trigonal Cs₂LiLaI₆ (cesium lithium lanthanum iodide) [P3̄m1, No. 164] / ML-r²SCAN+rVV10 / effective mass of a hole (m*_h) 1.36 mₑ
Co(Ba) alloy at 800 K / ML-DFT (r2SCAN) / ΔG_seg (bulk → GB) -2.19 eV
trigonal intermetallic Y₄Ag₃In₂ [P3̄, No. 147] / ML-DFT (r2SCAN) / ω_p 2.48 eV
interface of Ba₀.₅Sr₀.₅HfO₃ with PbTiO₃ on a (001) GdScO₃ substrate / an ML model of a dielectric-dependent hybrid with spin–orbit coupling (remark: this method failed a lab check) / conduction band discontinuity ΔE_c (positive if higher in PbTiO₃) -2.09 eV